Machine-learning estimates (not calculations).

Calculations on the AlSb0.6875P0.3125/Ga0.875Al0.125As interface on a (001) InAs0.875Sb0.125 substrate with ML-HSE06 + spin-orbit coupling (remark: this method failed a lab check) yield a valence band offset E_v(first layer) − E_v(second layer) of -0.20 eV.
Calculations on an Al3Ti/amorphous HfO2 stack with ML-DFT (r2SCAN) (remark: a learned potential made the glass) yield an unrelaxed work of separation of 2.04 J/m^2.
Calculations on Sn2VI6 (#12) with ML-r²SCAN+U+rVV10 yield a m_h* of 1.76 m_0.
With ML-DFT (r2SCAN), we obtain for Y3ScSi8 (#115) a shear elastic modulus of 49 GPa.